RhSrLiH6 (F-43m) | ML-r2SCAN | energy of the next conduction band above the lowest one: 2.96 eV
YKSiSe4 (P21) | ML-r2SCAN | equivalent Debye temperature for the first phonon frequency moment: 312 K
IrLa4Sb (P21/m) | ML-r2SCAN | intensity reflection coefficient at 550 nm: 42.1 %
BiRbFr2Br6 (Cc) | ML-r²SCAN shifted to the HSE06 gap+SOC | static refractive index n(0): 1.90